Machine-learning estimates, not calculations

P-3m1 TiTe2(0001) on I-42d ZnCN2(110) by ML-r²SCAN+rVV10 (remark: this method failed a lab check: work of separation) -> work per unit area to separate the interface into two free surfaces 0.3 J m⁻²
rutile RuO2 (110)/β′-NbRu (101) interface by ML-r²SCAN+rVV10 -> work per unit area to separate the interface into two free surfaces 4.3 J m⁻²
bcc Nb (100)/monoclinic Zn2V2O7 (021) interface by ML-r²SCAN+rVV10 (remark: this method failed a lab check: work of separation) -> work per unit area to separate the interface into two free surfaces 3.1 J m⁻²
hexagonal MoS2 (0001)/hexagonal CuScO2 (10-10) interface by ML-r²SCAN+rVV10 -> work per unit area to separate the interface into two free surfaces 0.4 J m⁻²